These calculated values have been blurred a little, so none is exact.

Within the approximate DFT-r2SCAN approximation, the metastable (3+/2+) charge transition level above the VBM for the (C_N + Li_Ga) complex in wurtzite GaN (remark: C_N–Li_Ga(+3) can rearrange into a lower defect; C_N–Li_Ga can rearrange into a lower defect) takes the value about 1.29 eV.
The short answer is that the approximate DFT-HSE06 (2-/3-) charge transition level below the CBM for Hf on Al's site next to Y on Al's site in alpha-Al2O3 (R-3c) (remark: some electrons of Hf_Al–Y_Al(-2) may be the host's own; some electrons of Hf_Al–Y_Al(-3) may be the host's own) is about 0.51 eV.
Question: For the (Ga_Al + S_N) complex in wurtzite AlN (P6_3mc), what is the (+/0) charge transition level above the VBM in approximate PBE0? Answer: 5.8 eV.
If you need the activation energy of diffusion for migration of the Ge_Ta–V_Ta pair in Ta (Im-3m, bcc), approximate DFT-r2SCAN gives about 3.96 eV.
If approximate HSE06 + SOC is used for the junction between In0.375Ga0.625As0.875P0.125 and GaAs on GaAs(110), the resulting ΔE_v (In0.375Ga0.625As0.875P0.125 relative to GaAs) is about 0.30 eV.
Using approximate DFT-HSE06, we find that the E_b for neutral defects (energy cost of separating the pair) for a vacancy of Ge next to a vacancy of Ge in zinc-blende SiGe (F-43m, an ordered alloy) (remark: v_Ge–v_Ge(0) can rearrange into a lower defect; v_Ge(0) can rearrange into a lower defect) is 2.2 eV.
What does approximate DFT-r2SCAN give for the ΔE_seg (GaP bulk → interface) of O as an interstitial at the interface of GaP on Si(001) (1.69×10¹⁴ per cm²)? about -1.61 eV.
Property: migration barrier E_m in the [0 0 1] direction; system: diffusion of interstitial Au in SiO2 (P3_221, α-quartz, singly positive); approximate DFT-HSE06 value: 0.92 eV.
Evaluating the ΔE_seg per defect for a Σ3(112) grain boundary in Ir with S at interstitial site 1 with approximate DFT-r2SCAN gives -0.91 eV.
For La on Zr's site next to Sc on Hf's site in HfZrO4 (Pc, an ordered alloy) (remark: the host may rearrange around La_Zr–Sc_Hf(+1)), the donor ionization energy (+/0) at the approximate DFT-HSE06 level of theory is about 5.0 eV.
At the approximate DFT-HSE06 level, the (2+/+) charge transition level below the CBM for Al on Si's site next to a vacancy of O in ZrSiO4 (I41/amd) is about 6.10 eV.
According to approximate DFT-r2SCAN, the ΔE_seg (GaN bulk → interface) for Cd substituting for Al or Ga at the Al0.25Ga0.75N/GaN(0001) interface (2.85 × 10¹⁴ atoms per square centimeter) equals about -0.07 eV.
